Estimates for ideal, clean interfaces

[estimated r2SCAN+rVV10] P63/mmc Ru(0001) on C2/c Cu6Sn5(100): work of separation = 3.29 J/m²
[estimated r2SCAN+rVV10] zirconium trialuminide (001) (I4/mmm) on a praseodymium dihydride (110) (Fm-3m) substrate: work of separation = 1.51 J/m²
[estimated r2SCAN+rVV10] actinium dihydride (110) (Fm-3m) on a cadmium silicon arsenide (101) (I-42d) substrate (remark: this method failed a lab check: work of separation): work of separation = 1.53 J/m²
[estimated r2SCAN+rVV10] Ta5N6(0001) (P63/mcm) on a rhenium(10-11) (P63/mmc) substrate: work of separation = 3.24 J/m²
[estimated r2SCAN+rVV10] trititanium aluminide (10-10) (P63/mmc) on a silver(111) (Fm-3m) substrate: work of separation = 2.66 J/m²
[estimated r2SCAN+rVV10] magnesium hydride (110) (P42/mnm) on a SnF3(100) (Fm-3m) substrate: work of separation = 0.84 J/m²
[estimated r2SCAN+rVV10] LiGa(110) (Fd-3m) on a PtGeSe(010) (Pca21) substrate (remark: this method failed a lab check: work of separation): work of separation = 1.21 J/m²
[estimated r2SCAN+rVV10] C2/m TiO(201) on Im-3m Mo(110): work of separation = 3.3 J/m²
[estimated r2SCAN+rVV10] tantalum disilicide (0001) (P6422) on a Bi2Te2S(0001) (R-3m) substrate (remark: this method failed a lab check: work of separation): work of separation = 0.84 J/m²
[estimated r2SCAN+rVV10] pentamolybdenum trisilicide (100) (I4/mcm) on a lanthanum tristannide (100) (Pm-3m) substrate: work of separation = 3.02 J/m²
[estimated r2SCAN+rVV10] ditantalum boride (001) (I4/mcm) on a vanadium nitride (100) (Fm-3m) substrate: work of separation = 4.14 J/m²
[estimated r2SCAN+rVV10] Sr(111) on La2SiO5(−101) (X1 oxyorthosilicate structure) (remark: this method failed a lab check: a work of adhesion's change between two substrates): work of separation = 0.75 J/m²
[estimated r2SCAN+rVV10] LaCu2(0001) (P6/mmm) on a cesium tellurium bromide (111) (Fm-3m) substrate (remark: this method failed a lab check: work of separation): work of separation = 1.92 J/m²
[estimated r2SCAN+rVV10] FeCo(110) (Pm-3m) on a zinc tin phosphide (110) (I-42d) substrate (remark: this method failed a lab check: work of separation): work of separation = 2.71 J/m²
[estimated r2SCAN+rVV10] vanadium phosphide (10-10) (P63/mmc) on a SrTiN2(001) (P4/nmm) substrate (remark: this method failed a lab check: work of separation): work of separation = 0.68 J/m²
[estimated r2SCAN+rVV10] tantalum(110) (Im-3m) on a titanium trialuminide (101) (I4/mmm) substrate: work of separation = 3.81 J/m²
[estimated r2SCAN+rVV10] lutetium monosulfide (100) (Fm-3m) on a TmAu(110) (Pm-3m) substrate: work of separation = 1.58 J/m²
[estimated r2SCAN+rVV10] palladium monotelluride (10-10) (P63/mmc) on a lead titanate (100) (Pm-3m) substrate (remark: this method failed a lab check: work of separation): work of separation = 0.43 J/m²
[estimated r2SCAN+rVV10] SrSn2As2(0001) (R-3m) on a titanium trialuminide (112) (I4/mmm) substrate: work of separation = 1.05 J/m²
[estimated r2SCAN+rVV10] Pm-3m HoTl(100) on P4/nmm SnO(001) (remark: this method failed a lab check: work of separation): work of separation = 1.64 J/m²
[estimated r2SCAN+rVV10] silicon ditelluride (0001) (P-3m1) on a barium telluride (100) (Fm-3m) substrate (remark: this method failed a lab check: work of separation): work of separation = 0.36 J/m²
[estimated r2SCAN+rVV10] hafnium tritelluride (001) (P21/m) on an osmium(0001) (P63/mmc) substrate: work of separation = 1.76 J/m²
[estimated r2SCAN+rVV10] lanthanum zirconate (110) (Fd-3m) on a Cu3VS4(110) (P-43m) substrate: work of separation = 0.77 J/m²
[estimated r2SCAN+rVV10] Mo5Ge3(110) (I4/mcm) on a rhenium(0001) (P63/mmc) substrate: work of separation = 4.93 J/m²